# A fitted model's guesses for real and hypothetical materials

With ML-r2SCAN, we obtain for Na4SrHg3F12 in Im-3m an E_g (r2SCAN, no SOC) of 2.4 eV.

With ML-r2SCAN, we obtain for SrRh2(V2O7)2 in P-1, #2 an E_g (r2SCAN, no SOC) of 1.3 eV.

Calculations on NpSi2(SiH)2 in Pbca with ML-r2SCAN yield an E_g (r2SCAN, no SOC) of 0.6 eV.

With ML-r2SCAN, we obtain for KNaHfCl6 in P-31c, #163 an E_g (r2SCAN, no SOC) of 4.9 eV.

Calculations on magnesium fluoride in P4_2/mnm, #136 with ML-r2SCAN yield an E_g (r2SCAN, no SOC) of 7.9 eV.

Calculations on Si7H13OsSeSO2 in Pmna, #53 with ML-r2SCAN yield an E_g (r2SCAN, no SOC) of 2.2 eV.

Calculations on ReSbO2F8 in P2_1/c, #14 with ML-r2SCAN yield an E_g (r2SCAN, no SOC) of 4.2 eV.

Calculations on FrTlF2 in C2/m, #12 with ML-r2SCAN yield an E_g (r2SCAN, no SOC) of 4.0 eV.

With ML-r2SCAN, we obtain for Na4Ag3BaF12 in Im-3, #204 an E_g (r2SCAN, no SOC) of 1.3 eV.

Calculations on RbKZn2Bi2 in P21/c with ML-r2SCAN yield an E_g (r2SCAN, no SOC) of 0.4 eV.

Calculations on rubidium tungstate in Pnma, #62 with ML-r2SCAN yield an E_g (r2SCAN, no SOC) of 5.5 eV.

Calculations on Ba3Sr3Zr3PdS14 in C2, #5 with ML-r2SCAN yield an E_g (r2SCAN, no SOC) of 0.6 eV.

Calculations on In24Al7SbP32 in P-43m, #215 with ML-r2SCAN yield an E_g (r2SCAN, no SOC) of 0.7 eV.

Calculations on KNaTiF6 in P312, #149 with ML-r2SCAN yield an E_g (r2SCAN, no SOC) of 5.7 eV.

Calculations on HfO2(SO3) in Cc, #9 with ML-r2SCAN yield an E_g (r2SCAN, no SOC) of 5.3 eV.

With ML-r2SCAN, we obtain for C12H12ClBr3Pd2 in P-1, #2 an E_g (r2SCAN, no SOC) of 2.0 eV.